Estimates, from a fitted model

For each compound: ML-estimated static permittivity; ML-estimated modulus of rigidity [GPa]; ML-estimated θ_D [K]
BeC2O2 is 4.24, 30, 547
NbTiLuO$_{6}$ is 24.4, 74, 464
Sr2Zr2MnO7 is 24.7, 74, 485
CuIOF (P2$_{1}$2$_{1}$2$_{1}$) is 8.8, 17, 203
Gd$_{3}$NbS$_{0.05}$O$_{6.95}$ is 26.8, 73, 418
NaCoCl3 is 6.1, 9, 212
ZnTa$_{2}$Ca$_{3}$O$_{9}$ is 29.4, 70, 430
CsF$_{3}$ (cesium trifluoride) is 6.2, 5.7, 144
Cd4SbB3O10 is 12.5, 32, 345
V$_{3}$Ba$_{5}$BrO$_{12}$ is 11.5, 28, 306
CsRb(NO3)2 is 4.78, 6.8, 186
SnMgP$_{2}$ is 10.8, 28, 346
Al$_{0.77}$In$_{0.23}$N is 9.7, 100, 707
C$_{2.9}$O$_{0.1}$Br is 4.53, 6.1, 186
Ba$_{1.98}$K$_{0.02}$YbNbCe$_{0.018}$O$_{6.036}$ is 34.1, 71, 399
MgSr$_{3}$P$_{2}$O$_{9}$ (P-3m1) is 11.2, 61, 514
TeCl$_{6}$ is 4.65, 4.5, 137
NbGdSr$_{2}$O$_{6}$ (I4/m) is 33.1, 65, 421
Mg3Cr6Fe2S15 is 13.7, 35, 377
NaFe(SO$_{4}$)$_{2}$ (sodium iron(III) sulfate) is 8.5, 31, 436
BaTiV2Te8 is 17.9, 14, 161
NdYbS$_{3}$ is 19.3, 36, 273
Co$_{2}$TaScO$_{6}$ (R3) is 19.2, 78, 491
LiInGeMo$_{2}$O$_{10}$ is 11.6, 37, 379